Estimated by a model fitted to DFT

Hf0.5Zr0.5O2 in hafnia's polar orthorhombic form, with Hf and Zr in alternate (001) planes, Hf on Zr's site next to Sb on Hf's site | surrogate HSE06 (remark: shallow levels aren't counted) | -1/-2 charge-state transition energy above the VBM 5.36 eV
bixbyite Y2O3, extra, interstitial fluorine atom beside a carbon interstitial | surrogate HSE06 (remark: shallow levels aren't counted) | +3/+1 level relative to the VBM 2.54 eV
zinc-blende InP [F-43m], complex of a B_In substitution and substitutional Be on the In sublattice | ML-predicted HSE06 (remark: shallow levels aren't counted) | ε(+1/-1) above the valence band maximum 0.07 eV
wurtzite AlN [P63mc], vacancy of Al next to interstitial Li | ML-estimated HSE06 (remark: shallow levels aren't counted) | transition level above valence band (0/-1) 1.65 eV